A fitted model's guesses for known or invented materials (not simulated directly)

ML-DFT-r2SCAN run on Sc3HoSe (space group Cmcm) finished: bulk modulus B0 = 65 GPa
ML-DFT-r2SCAN run on K2Al2Si3O10 (space group Fdd2), (010) surface finished: γ_surf = 1.18 J/m2
ML-r2SCAN+rVV10 with HSE06 band edges run on MgZrPo3 (space group Pnma), substitutional Si on the Zr site (remark: further charges may be stable) finished: E(0/-) - E_VBM = 0.47 eV
ML-r2SCAN+rVV10 run on ZrTe2 contact to ML GaSe finished: rigid work of separation = 0.24 J/m2
an ML model of the study of a defect (r2SCAN+rVV10, against HSE06's band edges) run on CaSrGe (space group Pnma), H interstitial defect (remark: further charges may be stable) finished: defect formation energy at mid-gap under the most favorable growth conditions = 0.63 eV
ML-HSE06 with spin–orbit coupling run on In0.375Ga0.625As0.9375Sb0.0625/InAlAs (In fraction 0.4375) heterostructure (substrate: GaAs0.5Sb0.5(001)) (remark: this method failed a lab check) finished: conduction-band offset (In0.4375Al0.5625As minus In0.375Ga0.625As0.9375Sb0.0625) = 0.59 eV
ML-DFT-r2SCAN run on Al5B6(021) (space group Cmmm) finished: workfunction = 4.25 eV
ML-r2SCAN+rVV10 run on Si2Se(010) (space group Cmcm) finished: IP = 4.82 eV
ML-r2SCAN with HSE06 band edges run on RhGa on BAs(001) (remark: this method failed a lab check) finished: n-type barrier height = 1.48 eV
ML-r2SCAN+rVV10 run on GeO2(110) (rutile structure) covered by Al3Sc(111) (remark: this method failed a lab check) finished: interfacial work of separation = 1.79 J/m2
ML-r2SCAN+U run on ZrFe4Tc2SnO12 (space group Pnn2), at 300 K finished: κL (isotopically pure) = 3.6 W m-1 K-1
ML-DFT-r2SCAN run on melt-quenched amorphous La0.4Zr0.34Hf0.26O0.72N0.72 (remark: a learned potential made the glass) finished: DC dielectric constant = 26.5
ML-r2SCAN+U+rVV10 run on TeScO4 (space group Pmc21) finished: electron band mass = 1.51 m_e
ML-DFT-r2SCAN run on a-Co68Fe8B24 (remark: a learned potential made the glass) finished: dens. = 8.17 g/cm3
ML-r2SCAN+rVV10 run on P213 CoSi(100) on Pmmn CuTe(001) (remark: this method failed a lab check) finished: interfacial work of separation = 0.92 J/m2
ML-HSE06 with spin–orbit coupling run on Si0.625Ge0.375/Si0.125Ge0.875 on Si0.25Ge0.75(001) (remark: this method failed a lab check) finished: valence-band offset (Si0.625Ge0.375 minus Si0.125Ge0.875) = -0.35 eV
ML-r2SCAN+rVV10 run on CuGaO2(01-12) grown on ZrS2(0001) (remark: this method failed a lab check) finished: interfacial work of separation = 0.51 J/m2
ML-r2SCAN+rVV10 run on In8Cd2Tb4Sb8Se7 (space group P-6m2) finished: shear modulus μ = 23.3 GPa
ML-DFT-r2SCAN run on lanthanum(III) oxide (space group P63/mmc) finished: bulk modulus B0 = 117 GPa
ML-r2SCAN+rVV10 run on CoBr3 bilayer (remark: this method failed a lab check) finished: work of adhesion = 0.224 J/m2
ML-r2SCAN+rVV10 with HSE06 band edges run on HgCdO2(100) deposited on CuGaS2(101) finished: valence-band offset (HgCdO2 minus CuGaS2) = -1.04 eV
ML-DFT-r2SCAN run on MoTiSi(131) (space group Fmmm) finished: workfunction = 4.38 eV
ML-r2SCAN+rVV10 with HSE06 band edges run on ZnGa2O4(100) deposited on Ba2MgWO6(110) finished: valence-band offset (ZnGa2O4 minus Ba2MgWO6) = -0.70 eV
ML-r2SCAN+U run on HgNi3O8Te2 (space group R-3m) finished: E_f = -1.09 eV/atom
ML-r2SCAN+rVV10 run on SiS2-type beryllium bromide (remark: without LO-TO splitting) finished: highest Γ-point phonon frequency = 590 1/cm
ML-r2SCAN+rVV10 run on melt-quenched amorphous (TiO2)0.773(Bi2O3)0.227 (remark: a learned potential made the glass) finished: modulus of elasticity in tension = 87 GPa
ML-DFT-r2SCAN run on SnTiO4 (space group I-4m2) finished: electron band mass = 1.02 m_e
ML-HSE06+D3 run on palladium diselenide (space group P-3m1) finished: estimated electronic band gap = 0.00 eV
ML-r2SCAN+rVV10 run on Ag2ZnS2 (space group P21/c), (010) surface finished: IP = 5.77 eV
ML-DFT-r2SCAN run on La3Pt/HfO2 interface, with 4.5 interfacial O atoms per nm² (remark: a learned potential made the glass; this method failed a lab check) finished: gate electrode EWF = 3.32 eV
ML-DFT-r2SCAN run on anticotunnite lithium sulphide finished: r2SCAN-calculated ε_inf = 3.97
ML-DFT-r2SCAN run on potassium pentaselenide (space group Cmcm) finished: ion-clamped dielectric constant = 6.65